Estimates, from a fitted model

ML-estimated atomic volume [Å³]:
Y3Eu | 37
BaB₃Sb₃Pb₂O₁₅ | 13.0
CaI₂O₈ | 14.1
CsTaSe₂O₇ | 17.0
Mg₂B₂C₁₀Br₂O₁₁ | 16.3
Sr₂Nb₆Te₂O₂₁ (C2/m) | 14.3
tantalum zinc oxide (Ta₂ZnO) | 13.6
Sm₃Ge₃O₁₀Br | 14.6